Machine-learning estimates for known or invented materials (not calculations).

According to ML-r2SCAN+rVV10, Os(0001) on SrF2(111) (fluorite structure) (remark: this method failed a lab check) has a work of separation of 0.6 J/m². At the ML-r2SCAN, quasi-harmonic to first order level, C₂GeHf₄Sc₂ in P6̄, no. 174 shows a mean linear thermal expansion at 300 K by r2SCAN of 7 10⁻⁶/K. At the ML-r2SCAN+rVV10 level, the (010) surface of Br₃CEr₂ in C2/m, no. 12 shows a surface energy of 0.3 J/m². At the ML-r2SCAN+rVV10 level, Ia-3 Dy2O3(110) on Fm-3m SrSe(100) (remark: this method failed a lab check) shows a work of separation of 0.7 J/m². At the ML-HSE06 + spin-orbit coupling level, GaAs0.875P0.125/Al0.625Ga0.375As on InP(001) (remark: this method failed a lab check) shows an electron barrier from the first layer into the second of 0.4 eV. At the ML-PBEsol level, PdTc₂Zr₃ in P4/mmm, no. 123 shows a shear modulus of 66 GPa. According to ML-r2SCAN, the (102) surface of TaI in P4/nmm has a work function of 3.7 eV. At the ML-r2SCAN+rVV10 level, Ga₂Ge₃Se in I4̄m2, no. 119 shows an estimated band gap of 0.3 eV. According to ML-r2SCAN+rVV10, AlCaInS₄ in P4̄2m, no. 111 (300 K) has an isotopically pure lattice thermal conductivity of 3 W/(m K). According to ML-r2SCAN, In₂NNd₂Sr₂ in I4₁/amd, no. 141 has a bulk modulus of 50 GPa. At the ML-r2SCAN level, the (0001) surface of PbTbF5 in P3m1 (from the bulk band edges) (remark: 4f levels left out) shows an ionization energy of 7.4 eV. At the ML-r2SCAN on a learned potential's paths level, B vacancy diffusion in BLiO₄Si in Pc, no. 7 (ion charge: 3, path: the easiest) shows a migration barrier of 2.1 eV. At the ML-r2SCAN level, the (101̄0) surface of As₂CaMo in P6₃/mmc, no. 194 shows a work function of 3.8 eV. According to ML-r2SCAN+rVV10, Bi₄LaLiO₁₂ in P2₁/m, no. 11 has a formation energy of -1.5 eV per atom. According to ML-r2SCAN, Ru3Al on amorphous ZrO2 (remark: a learned potential made the glass; this method failed a lab check) has an effective work function of 4.3 eV. According to ML-r2SCAN+rVV10, F₁₀SbV in P1̄, no. 2 has a shear modulus of 9 GPa. At the ML-r2SCAN level, AsCSc₂ in P6₃/mmc, no. 194 shows a bulk modulus of 120 GPa. At the ML-r2SCAN with HSE06's shift level, In-doped SiO₂ glass (21 cation % In) (remark: a learned potential made the glass; this method failed a lab check) shows an estimated Tauc gap of 4.7 eV. At the ML-HSE06 level, Dy4Se3S in P4222 (remark: 4f levels left out) shows an estimated band gap of 0.0 eV. According to ML-r2SCAN+rVV10, germanium-antimony-selenium glass (45 at.% Ge, 10 at.% Sb and 45 at.% Se) (remark: a learned potential made the glass) has a formation energy of -0.1 eV/atom. According to ML-r2SCAN+rVV10, a neutral vacancy on the Se sublattice in Ga₂HgSe₂Si₂ in R3̄m, no. 166 (Se-rich) has a formation energy of 2.9 eV. According to ML-r2SCAN with HSE06's shift, amorphous Zn63Pd37 oxide (remark: a learned potential made the glass; this method failed a lab check) has an estimated Tauc gap of 2.9 eV. At the ML-r2SCAN level, CoHfMnTi in P4mm, no. 99 shows a plasma frequency of 3.4 eV. At the ML-r2SCAN+rVV10 level, Fm-3m SrCl2(110) on I-42d AgInSe2(110) (remark: this method failed a lab check) shows a work of separation of 0.4 J/m².